Machine-learning estimates, not calculations

formula; symmetry; system; theory; remark; result
HfO2; Pca21; Fe on Hf's site next to O on Hf's site; estimated HSE06; shallow levels aren't counted; (2-/3-) charge transition level above the VBM 3.44 eV
4H-SiC; P63mc; Ag on Si's site next to interstitial Cu; surrogate HSE06; -; association energy for Fermi level in the middle of the gap (isolated defects minus complex) 1.66 eV